Within ML-DFT-r2SCAN, Ta3WRu [P-6m2] is found to have an intensity reflection coefficient at 650 nm of 60.5 %. La3Cu8Bi [R3m] was studied in ML-DFT-r2SCAN, where its intensity reflection coefficient at 650 nm equals 58.8 %. LaAuSi2 [Cmcm] was studied in ML-DFT-r2SCAN, where its intensity reflection coefficient at 650 nm equals 55.0 %. AgCoO3 [Fd-3m] was studied in ML-DFT-r2SCAN, where its intensity reflection coefficient at 650 nm equals 38.7 %.